1. Ba<sub>3</sub>Sn<sub>2</sub>Ge<sub>2</sub>Te<sub>7</sub> in P-1: ML-r2SCAN meta-GGA static relative permittivity 37.1
2. Mg<sub>3</sub>CdS<sub>4</sub> in P-43m: ML-r2SCAN meta-GGA static relative permittivity 6.8
3. Zr<sub>2</sub>O(SbO<sub>4</sub>)<sub>2</sub> in C2/m: ML-r2SCAN meta-GGA static relative permittivity 16.5
4. Ba<sub>2</sub>TiSe<sub>4</sub> in P2<sub>1</sub>/m: ML-r2SCAN and r2SCAN+rVV10 static relative permittivity 12.0
5. Al<sub>4</sub>Si<sub>4</sub>C<sub>7</sub> in R-3m: ML-r2SCAN meta-GGA static relative permittivity 12.7
6. NaAsTi<sub>2</sub>O<sub>6</sub> in P2<sub>1</sub>/m: ML-PBE0 static relative permittivity 21.2
7. calcium niobium oxynitride in P2<sub>1</sub>/c: ML-PBEsol+U static relative permittivity 81
8. rhodium diarsenide in P2<sub>1</sub>/c: ML-r2SCAN meta-GGA static relative permittivity 30.7
9. Ti7Mo7Ru2Se32 in Pbcm: ML-r2SCAN and r2SCAN+rVV10 static relative permittivity 17.3
10. Cu3VTe3Se in R3m: ML-r2SCAN meta-GGA static relative permittivity 10.3
11. Sr<sub>2</sub>MnAs<sub>2</sub> in Ibam: ML-r2SCAN+rVV10 and PBEsol+U static relative permittivity 16.4
12. KMnNi<sub>4</sub>P<sub>7</sub>O<sub>24</sub> in P-1: ML-r2SCAN+U, with HSE06's ε∞ static relative permittivity 7.0
13. RbVO<sub>5</sub> in P2<sub>1</sub>/c: ML-r2SCANh static relative permittivity 7.2
14. AuInSe<sub>2</sub> in Pna2<sub>1</sub>: ML-HSE06 hybrid DFT static relative permittivity 10.2
15. ZnAu<sub>2</sub>F<sub>8</sub> in P4/mcc: ML-r2SCAN meta-GGA static relative permittivity 5.00
16. LiRhSi<sub>2</sub>O<sub>6</sub> in C2/c: ML-r2SCAN+U, with HSE06's ε∞ static relative permittivity 7.3